These calculated values have been blurred a little, so none is exact.

Result for F as an interstitial at the interface of Si0.75Ge0.25 on Si(110) (1.19×10¹⁴ per cm²) (remark: the alloy is an ordered stand-in), approximate DFT-HSE06 level, E_seg (from bulk Si): 0.04 eV.
Applied to O in an interfacial interstitial site of the GaP/Si(001) heterostructure (areal density 1.69 × 10¹⁴ cm⁻²), approximate DFT-HSE06 gives the dopant energy at the interface relative to that in bulk GaP as about -1.60 eV.
Estimated E_seg (from bulk Ge) for antimony occupying Ge or Si lattice sites at the interface of germanium on (110)-oriented silicon (areal density 1.59 × 10¹⁴ cm⁻²) (approximate DFT-r2SCAN): about 0.0 eV.
Question: For Sn in place of Ge or Si at the interface of Si0.5Ge0.5 on Si(001) (0.84×10¹⁴ per cm²) (remark: the alloy is an ordered stand-in), what is the E_seg (from bulk Si) in approximate DFT-r2SCAN? Answer: about -0.03 eV.
The approximate DFT-r2SCAN prediction for the dopant energy at the interface relative to that in bulk In0.5Ga0.5As of the hydrogen interstitial at the interface between In0.5Ga0.5As and the InP(001) substrate (areal density 1.43 × 10¹⁴ cm⁻²) is about 0.05 eV.
